# Output of a DFT surrogate for known or invented materials (not simulated directly)

ML-r2SCAN+rVV10 with HSE06 band edges run on hexagonal MoS₂ (0001)/B1 KF (100) finished: valence offset (film less substrate) = 2.31 eV
ML-r2SCAN+rVV10 with HSE06 band edges run on orthorhombic InBr (010)/trigonal MgCl₂ (0001), fit 2 finished: valence offset (film less substrate) = 4.43 eV
ML-r2SCAN+rVV10 with HSE06 band edges run on sulvanite-type Cu₃TaTe₄ (110)/tetragonal AlGaAs₂ (001) [zincblende (100)] finished: valence offset (film less substrate) = -0.11 eV
ML-r2SCAN+rVV10 with HSE06 band edges run on trigonal PtS₂ (0001)/tetragonal Ba₂ZrO₄ (001) finished: valence offset (film less substrate) = -0.06 eV
ML-r2SCAN+rVV10 with HSE06 band edges run on trigonal HfS₂ (0001)/tetragonal Ca₄As₂O (001) finished: valence offset (film less substrate) = -1.34 eV
ML-r2SCAN+rVV10 with HSE06 band edges run on cubic SrSe (100)/cubic Ge (111), fit 3 finished: valence offset (film less substrate) = -2.03 eV
ML-r2SCAN+rVV10 with HSE06 band edges run on tetragonal K₂PtCl₄ (111)/cubic SrS (100) finished: valence offset (film less substrate) = -1.23 eV
ML-r2SCAN+rVV10 with HSE06 band edges run on cubic HfO₂ (110)/Ni₂In₂O₅ (100) (Ima2) finished: valence offset (film less substrate) = -1.15 eV